Surrogate-model predictions

crystal & functional & work of separation [J/m²] \\
\hline
KHoS2 (0001) on a LaSF (001) substrate & ML-estimated r2SCAN+rVV10 & 0.22 \\
TaN (10-10) (P-62m) on a TiAlN2 (001) [rock salt (100)] substrate & ML-estimated r2SCAN+rVV10 & 4.02 \\
LuMg (111) on a RuB2 (100) substrate & ML-estimated r2SCAN+rVV10 & 3.76 \\
WN (0001) on a NbTe2 (20-1) substrate & ML-estimated r2SCAN+rVV10 & 1.89 \\